According to ML-DFT (r2SCAN), tetragonal Ta4Ti3Rh in P4/mmm has a product of resistivity and electron mean free path along the most favourable axis of 7.4 ×10⁻¹⁶ Ω m². At the ML-r2SCAN+rVV10 shifted to the HSE06 gap level, rhombohedral Ag3Y3HfS8 in R-3m shows a refractive index n_c at 589 nm of 2.63.